Cr₄InCuS₈ (F4̄3m) by ML-HSE -> predicted energy band gap 1.6 eV
N₈H₁₀O₈As₂U (P2₁/c) by ML-HSE -> predicted energy band gap 4.3 eV
Al₂Sc₆S₃N₆ (Cm) by ML-HSE -> predicted energy band gap 1.9 eV
Rb2SnNb4B8O24 (P1) by ML-HSE -> predicted energy band gap 3.9 eV
SbNS (P2₁/c) by ML-HSE -> predicted energy band gap 2.5 eV
Ge₁₈H₁₅Br₅O (P1̄) by ML-HSE -> predicted energy band gap 2.1 eV
BiNi8Sr4Sn4Te15 (Cm) by ML-HSEsol -> predicted energy band gap 0.0 eV
IrTi₄O₁₀ (P4₂/mnm) by ML-HSE -> predicted energy band gap 1.5 eV
AlPSe₂S₂ (C2) by ML-GW (G0W0@HSE06) -> predicted energy band gap 3.7 eV
ZrScO₄ (Aea2) by ML-HSE -> predicted energy band gap 4.6 eV
RbSb₂F₇ (C2/c) by ML-HSE -> predicted energy band gap 5.8 eV
Cu2VTe2 (R-3m) by ML-HSE -> predicted energy band gap 1.3 eV
GaWLi₄O₆ (C2) by ML-HSE -> predicted energy band gap 1.7 eV
RbTe₆Ir₃S₂ (C2/m) by ML-G0W0 with spin-orbit coupling -> predicted energy band gap 0.9 eV
AcNaTe₂ (R3̄m) by ML-HSE -> predicted energy band gap 2.3 eV
NbLaBO₆ (P312) by ML-HSE -> predicted energy band gap 0.0 eV
olivine-type Mg₂GeS₄ by ML-DD-r2SCANH with spin-orbit coupling -> predicted energy band gap 4.2 eV
AlFr₂F₆ (Fm3̄m) by ML-HSE -> predicted energy band gap 0.0 eV
HfTh₃O₈ (P2₁/c) by ML-HSE -> predicted energy band gap 5.9 eV
Zn₈TeO₂S₅ (I4̄) by ML-DD-r2SCANH with spin-orbit coupling -> predicted energy band gap 2.6 eV
FeCoO₃ (P3̄1c) by ML-HSE -> predicted energy band gap 2.9 eV
Re₂LaRbO₆ (Pmc2₁) by ML-HSE -> predicted energy band gap 2.3 eV
Ti₃Mg₄S₁₀ (C2/c) by ML-HSE -> predicted energy band gap 1.4 eV
PrClF₂ (P4̄) by ML-HSE (remark: 4f levels left out) -> predicted energy band gap 7.2 eV
ZrN (Fm3̄m) by ML-HSE -> predicted energy band gap 0.0 eV
SnRuMnTi (I4̄m2) by ML-HSE -> predicted energy band gap 0.0 eV
ordered ZnTe₀.₂₅Se₀.₇₅ (P3m1) by ML-HSE -> predicted energy band gap 1.4 eV
PdNi₅Te₈ (F4̄3m) by ML-HSE -> predicted energy band gap 0.0 eV
Ir₂K₃O₆ (R3̄) by ML-HSE -> predicted energy band gap 0.9 eV
RbBaBO3 (Pbca) by ML-HSE -> predicted energy band gap 5.2 eV
Ru₂Ti₃O₁₁ (C2/c) by ML-HSE -> predicted energy band gap 1.6 eV
Na7In2Sb5 (P21/m) by ML-evGW0 -> predicted energy band gap 0.9 eV